Estimated by a model fitted to DFT

[surrogate HSE06] 4H-silicon carbide, defect pair of interstitial H and interstitial K (remark: shallow levels aren't counted): (2+/0) charge transition level above the VBM = 1.33 eV